# Estimates from a network trained on simulations for possibly hypothetical materials

ZnCdS$_2$ in R3m by ML-r2SCAN and r2SCAN+rVV10 => static ε$_r$ 8.8
Be$_3$Ba$_6$Te$_3$PO$_{10}$ in Cm by ML-DFT-r2SCAN => static ε$_r$ 13.7
Ca3Ag2Te4 in C2/m by ML-r2SCAN and r2SCAN+rVV10 => static ε$_r$ 14.7
CoGd$_3$O$_6$ in Cmc2$_1$ by ML-r2SCAN, with HSE06's ε∞ => static ε$_r$ 15.8